Formula & Symmetry & Theory & Interband contribution to ε$_{2}$ at 1 eV \\
\hline
TiFe5Sn9Pt9 & P2221 & ML-r²SCAN & 36 \\
Y2HfCu3Ru3Pt2Rh2 & Amm2 & ML-r²SCAN & 50 \\
Ta3CrAl2C & Fd-3m & ML-r²SCAN & 39 \\
Ba$_{3}$SrTi$_{4}$Ni$_{4}$ & P4/nmm, no. 129 & ML-r²SCAN & 25 \\